Estimates for ideal, clean interfaces

Crystal  Method  Remark  Work of separation [J/m²]
Ag2BaS2(0001)/hexagonal Si3N4(0001)  estimated r2SCAN+rVV10  -  1.55
Mo2N(100)/MgS(100)  estimated r2SCAN+rVV10  this method failed a lab check: work of separation  1.04
tetragonal BaTiO3(100)/KBr(100)  estimated r2SCAN+rVV10  -  0.46
P63/mmc Be(0001) on I4/mmm TiAl3(001)  estimated r2SCAN+rVV10  -  3.48
HoTl(111)/PtIn2(111)  estimated r2SCAN+rVV10  -  2.02
Ti3AlN(100)/KAuO2(010)  estimated r2SCAN+rVV10  this method failed a lab check: work of separation  0.32
P6/mmm ThNi2(10-10) on I-4 Zr3Te(101)  estimated r2SCAN+rVV10  -  3.65
CaHBr(001)/InP(100)  estimated r2SCAN+rVV10  -  0.19
Nb4O5(201)/TiTe2(0001)  estimated r2SCAN+rVV10  -  0.79
MgF2(110)/PbTe(110)  estimated r2SCAN+rVV10  -  0.53
Tl(0001) in contact with tetragonal zirconia-type HfO2(001)  estimated r2SCAN+rVV10  this method failed a lab check: a work of adhesion's change between two substrates  0.46
Mo(110)/Co2Si(100)  estimated r2SCAN+rVV10  -  5.19
Pm-3m TiIr3(100) on R-3m KYS2(10-11)  estimated r2SCAN+rVV10  this method failed a lab check: work of separation  1.6
R-3m LiCoO2(0001) on Pnma LaGaO3(110)  estimated r2SCAN+rVV10  -  1.65
trigonal GeO2(10-10)/CaF2(111)  estimated r2SCAN+rVV10  -  1.3
Rh(111) on Si-ended W5Si3(110) (W5Si3 structure)  estimated r2SCAN+rVV10  this method has passed no lab check, and failed one on pairs that react  4.7
Cu2GeTe3(121)/SrSb2O6(11-20)  estimated r2SCAN+rVV10  this method failed a lab check: work of separation  1.05
AgAlO2(10-10)/InGaO3(11-20)  estimated r2SCAN+rVV10  -  0.71
Fm-3m Au(111) on P-3m1 AgScSe2(10-10)  estimated r2SCAN+rVV10  this method failed a lab check: work of separation  1.1
P6/mmm YCu5(10-10) on Im-3m V(100)  estimated r2SCAN+rVV10  -  3.36
MoSi2(001)/CuPN2(101)  estimated r2SCAN+rVV10  this method failed a lab check: work of separation  2.77
CaTi2O4(010)/Ca2Ge(100)  estimated r2SCAN+rVV10  this method failed a lab check: work of separation  1.53
Al(111)/tetragonal MoO2(100)  estimated r2SCAN+rVV10  -  2.53
P6/mmm YbSi2(11-20) on Pm-3m TmAu(100)  estimated r2SCAN+rVV10  -  2.49